Surrogate-model predictions

{"formula": "Co2Si(101) (Pnma)/Ge4As2Te7(0001) (R-3m)", "xc": "surrogate r2SCAN+rVV10", "remark": "this method failed a lab check: work of separation", "W_sep [J m-2]": 1.83}